Estimates, from a fitted model

# ML-estimated melting point [K]; ML-estimated average volume per atom [Å³]; ML-estimated Debye temperature [K]
GeTi: 1821, 16.1, 470
Sr$_2$Cu$_3$(VO$_4$)$_2$(TeO$_3$)$_2$: 1300, 14.0, 330
AsIr$_2$: 1836, 15.2, 280
InB$_3$: 1534, 11.0, 500
SrAgAsS$_3$: 995, 23, 230
Sb$_3$HBr$_{10}$: 366, 32, 120
F$_{15}$Ir$_4$N: 606, 13.6, 200
Er$_2$Zn: 1299, 25, 220
RuO$_4$: 323, 15.6, 200
Br3OV: 392, 27, 140
EuBr$_3$: 879, 30, 150
NdFeC1.6N0.4: 1775, 13.6, 410
BeAs: 1432, 14.7, 480
K3PrI6 (Fm-3m, No. 225): 873, 46, 110
NiVTl2Se4: 961, 25, 150
V$_{0.95}$Ti$_{0.05}$B$_{1.99}$ (P6/mmm, #191): 2980, 7.9, 1100